Values estimated by a neural network for known or invented materials (not calculations)

- Pr$_6$P$_2$NS$_3$ (space group C2/m): ML-r2SCAN average volume per atom 24.2 Å³ per atom